Caption: Nb0.94Ta0.06N0.98 unit cell. ML-estimated thermal conductivity: 86 W/(m K).

As a reference point, SnO1.8S0.2 has an ML-estimated room-temperature thermal conductivity of 16 W/mK.

Here, Na1.88Rb0.12MgSiO4 has an ML-estimated total thermal conductivity of 2.42 W/(m K).

Ni4 Si4 Tm3 has an ML-estimated room-temperature thermal conductivity of 8.3 W/(m K).

Fe1 Si3; ML-estimated thermal conductivity; 31.8 W/mK

In contrast, Sb4 Sr1 Te9 has an ML-estimated room-temperature thermal conductivity of 0.50 W m⁻¹ K⁻¹.

The room-temperature ML-estimated thermal conductivity in Cl1 O1 Sc1 is 23 W/(m K).

Similarly, the ML-estimated thermal conductivity κ of P13 Pd20 Zr6 is 14 W/(m K).